Surrogate-model predictions

* HfSiS(001) [P4/nmm] on top of ScS(100) [Fm-3m]: estimated r2SCAN+rVV10 work of separation 1.41 J/m^2
* CuAu(101) in contact with N-terminated Ti3AlN(111): estimated r2SCAN+rVV10 (remark: this method has passed no lab check, and failed one on pairs that react) work of separation 2.44 J/m^2
* YGe3(001) [Cmcm] on top of Na2S(111) [Fm-3m]: estimated r2SCAN+rVV10 (remark: this method failed a lab check: work of separation) work of separation 0.55 J/m^2
* InBr(010) [Cmcm] on top of CaS(100) [Fm-3m]: estimated r2SCAN+rVV10 work of separation 0.38 J/m^2